These calculated values have been blurred a little, so none is exact

wurtzite GaN in P63mc, Be_Ga-F_i complex | approximate HSE06 (remark: Be_Ga–F_i can rearrange into a lower defect) | -1/-2 thermodynamic level below the CBM: 0.79 eV
monoclinic HfO2, Si_Hf-Cu_i complex | approximate HSE06 | +1/0 transition level relative to the CBM (downward): 1.91 eV
zinc-blende GaAs in F-43m, single Si atom replacing Ga next to the As vacancy | approximate HSE06 (remark: Si_Ga–v_As(-1) can rearrange into a lower defect; Si_Ga–v_As can rearrange into a lower defect) | distance of the 0/-1 level below the conduction band: 0.64 eV
β-Ga2O3, silicon on the gallium site beside fluorine on the oxygen site | approximate HSE06 (remark: F_O–Si_Ga(0) has rearranged away from the named sites; at or just beyond a band edge in HSE06) | charge transition level (+2/0) below the conduction band minimum: -0.27 eV
hexagonal La2O3, Zr occupying one La site in the first coordination shell of a single La vacancy | approximate HSE06 | transition level below conduction band (-2/-3): 0.1 eV
monoclinic ZrO2 in P21/c, one Ga atom in place of a host Zr atom next to Ge at a site normally held by Zr | approximate HSE06 (remark: the host may rearrange around Ga_Zr–Ge_Zr(+1); the host may rearrange around Ga_Zr–Ge_Zr(+2)) | transition level below conduction band (+2/+1): 4.94 eV
4H-SiC, B_C-Sc_Si complex | approximate HSE06 (remark: B_C–Sc_Si can rearrange into a lower defect) | charge transition level (0/-1) below the conduction band minimum: 1.29 eV